trigonal MnCo3ZnTi [P3m1, no. 156]
functional: ML-DFT (r2SCAN)
shear modulus: 87 GPa

orthorhombic ThIrSb [Pnma, no. 62]
functional: ML-DFT (r2SCAN)
shear modulus: 48.4 GPa

monoclinic Sm5Bi6Se5 [Cm, no. 8]
functional: ML-DFT (r2SCAN)
shear modulus: 28.5 GPa

triclinic RhGa2Sn [P-1, no. 2]
functional: ML-DFT (r2SCAN)
shear modulus: 35.6 GPa

tetragonal Zr12PdGa3 [P4/mmm, no. 123]
functional: ML-DFT (r2SCAN)
shear modulus: 47.8 GPa

orthorhombic Zr3VCu4 [Pmmm, no. 47]
functional: ML-DFT (r2SCAN)
shear modulus: 37.6 GPa

orthorhombic Y4Sc5 [Fmmm, no. 69]
functional: ML-DFT (r2SCAN)
shear modulus: 26.0 GPa

VNi9Al2 [P4/mmm]
functional: ML-DFT (r2SCAN)
shear modulus: 109 GPa